rhombohedral Ta12Fe14Ag7Pt5 (R-3m); ML-DFT-r2SCAN; resistivity at 300 K: 72 μΩ cm
hexagonal LaHf3N4 (P63/mmc); ML-PBEsol+SOC; resistivity at 300 K: 23.0 μΩ cm
hexagonal CaAg2Ga3 (P6/mmm); ML-DFT-r2SCAN; resistivity at 300 K: 14.1 μΩ cm
tetragonal NaZn2NiPt (P4mm); ML-DFT-r2SCAN; resistivity at 300 K: 9.9 μΩ cm
trigonal ZrAs2N (P3); ML-DFT-r2SCAN; resistivity at 300 K: 41.8 μΩ cm
hexagonal SrB2 (P63/mmc); ML-DFT-r2SCAN; resistivity at 300 K: 28.8 μΩ cm
Sr2Ru (Fm-3m); ML-DFT-r2SCAN; resistivity at 300 K: 49 μΩ cm
hexagonal Zr2Ta15As3Au3S4 (P-6m2); ML-DFT-r2SCAN; resistivity at 300 K: 97 μΩ cm
trigonal Nb5N4 (P321); ML-DFT-r2SCAN; resistivity at 300 K: 74 μΩ cm
Zr3Cu4Si2 (P-62m); ML-DFT-r2SCAN; resistivity at 300 K: 76 μΩ cm
orthorhombic HoCrC2 (Amm2); ML-DFT-PBEsol; resistivity at 300 K: 79 μΩ cm
trigonal ScTi2N3 (P-3m1); ML-DFT-r2SCAN; resistivity at 300 K: 24.5 μΩ cm